# Estimates from a network trained on simulations

Ba2Cu3Ag [Imm2]
functional: ML-DFT-r2SCAN
bulk modulus K: 39.6 GPa